Surrogate-model predictions

crystal  method  remark  result
Li3NbO4(100) [I-43m]/PdSe2(001) [Pbca]  ML-predicted r2SCAN+rVV10  -  work per unit area to separate the interface into two free surfaces 0.43 J m-2
P63/mmc V2AlC(0001) on Pnma HfSi(001)  ML-predicted r2SCAN+rVV10  -  work per unit area to separate the interface into two free surfaces 4.01 J m-2
NiB(111) [Cmcm]/BaPd(010) [Cmcm]  ML-predicted r2SCAN+rVV10  -  work per unit area to separate the interface into two free surfaces 1.52 J m-2
Ta(110) [Im-3m]/MnPt(101) [P4/mmm]  ML-predicted r2SCAN+rVV10  -  work per unit area to separate the interface into two free surfaces 4.42 J m-2
BiInO3(110) [Pna21]/BaMg2P2(10-11) [P-3m1]  ML-predicted r2SCAN+rVV10  -  work per unit area to separate the interface into two free surfaces 1.01 J m-2
P-421m BaSe3(100) on P-3m1 BaMg2P2(0001)  ML-predicted r2SCAN+rVV10  -  work per unit area to separate the interface into two free surfaces 1.15 J m-2
I4/mcm Mo2B(001) on Fm-3m ThO2(110)  ML-predicted r2SCAN+rVV10  this method failed a lab check: work of separation  work per unit area to separate the interface into two free surfaces 1.22 J m-2
CuMnAs(001) [P4/nmm]/Pd7Se2(10-1) [P21/c]  ML-predicted r2SCAN+rVV10  -  work per unit area to separate the interface into two free surfaces 3.15 J m-2
HoN(100) [Fm-3m]/BeTe(110) [F-43m]  ML-predicted r2SCAN+rVV10  -  work per unit area to separate the interface into two free surfaces 0.55 J m-2
Pd3Sn(100) [Pm-3m]/Ti3AlN(100) [Pm-3m]  ML-predicted r2SCAN+rVV10  -  work per unit area to separate the interface into two free surfaces 4.84 J m-2
TiSb2(110) [I4/mcm]/FePt(100) [P4/mmm]  ML-predicted r2SCAN+rVV10  -  work per unit area to separate the interface into two free surfaces 3.42 J m-2
K2SiF6(110) [Fm-3m]/La2Zr2O7(110) [Fd-3m]  ML-predicted r2SCAN+rVV10  -  work per unit area to separate the interface into two free surfaces 0.45 J m-2
interface between Pb(001) and BaO-terminated BaSnO3(001)  ML-predicted r2SCAN+rVV10  this method failed a lab check: a work of adhesion's change between two substrates  reversible work per unit area to separate the interface into two free surfaces 0.52 J m-2
P42/mnm CoGa3(001) on P21/c NdSe2(100)  ML-predicted r2SCAN+rVV10  this method failed a lab check: work of separation  work per unit area to separate the interface into two free surfaces 1.31 J m-2
Pd(111) [Fm-3m]/RbLaS2(10-14) [R-3m]  ML-predicted r2SCAN+rVV10  this method failed a lab check: work of separation  work per unit area to separate the interface into two free surfaces 1.42 J m-2
Co2MnGa(110) [Fm-3m]/GaP(110) [F-43m]  ML-predicted r2SCAN+rVV10  this method failed a lab check: work of separation  work per unit area to separate the interface into two free surfaces 2.23 J m-2
Nb3Ge(110) [Pm-3n]/TiO2(101) [I41/amd]  ML-predicted r2SCAN+rVV10  this method failed a lab check: work of separation  work per unit area to separate the interface into two free surfaces 2.41 J m-2
MoTe2(0001) [P63/mmc]/Ag2BaGeS4(100) [I-42m]  ML-predicted r2SCAN+rVV10  -  work per unit area to separate the interface into two free surfaces 0.26 J m-2
CuAu3(111) [Pm-3m]/HfIr3(111) [Pm-3m]  ML-predicted r2SCAN+rVV10  -  work per unit area to separate the interface into two free surfaces 3.79 J m-2
Bi2TeO6(010) [Cmce]/Ag2ZnSnS4(001) [I-42m]  ML-predicted r2SCAN+rVV10  -  work per unit area to separate the interface into two free surfaces 0.64 J m-2
YAg(111) [Pm-3m]/PtSi(011) [Pnma]  ML-predicted r2SCAN+rVV10  -  work per unit area to separate the interface into two free surfaces 3.01 J m-2
TaSi2(0001) [P6422]/CdSe(111)A [F-43m]  ML-predicted r2SCAN+rVV10  this method failed a lab check: work of separation  work per unit area to separate the interface into two free surfaces 1.23 J m-2
Pm-3m ScAl3(100) on I4/mmm TaNi2(112)  ML-predicted r2SCAN+rVV10  -  work per unit area to separate the interface into two free surfaces 4.61 J m-2
I4/mmm TiGa3(001) on I41/amd Sn(101)  ML-predicted r2SCAN+rVV10  -  work per unit area to separate the interface into two free surfaces 1.79 J m-2